Predictions of a model fitted to DFT for known or invented materials (not first-principles results).

When the La2OBr2(10-12) surface in P-3m1, #164 is calculated with ML-r2SCAN+rVV10, the work function Φ is 2.59 eV. When ScPd2Ga on Si(111), with segregated S is calculated with ML-r2SCAN with HSE06 band edges (remark: this method failed a lab check), the n-type barrier height is 0.39 eV. When a film of Pb(001) on LaGaO3(120) is calculated with ML-r2SCAN+rVV10 with HSE06 band edges, the n-type barrier height is 2.11 eV. When Sc5ZrAu4 in P4/mmm, #123 is calculated with ML-r²SCAN, the predicted band gap is 0.00 eV. When Y0.5Bi0.5Al0.25In0.75O3/BaTiO3, coherently strained to (001)-oriented KTaO3 is calculated with an ML model of a dielectric-dependent hybrid+SOC (remark: this method failed a lab check), the valence band lineup (Y0.5Bi0.5Al0.25In0.75O3 measured from BaTiO3) is 0.68 eV. We ran ML-r²SCAN on HfGa2Au6 in Pc, #7 and found that its predicted band gap is 0.00 eV. When NdZrIr in P-6m2 is calculated with ML-r²SCAN (remark: 4f levels left out), the predicted band gap is 0.00 eV. When a neutral lanthanum vacancy defect in La6TeO12 in R-3, #148 (under lanthanum-rich conditions) is calculated with ML-r²SCAN, the formation energy is 13.17 eV.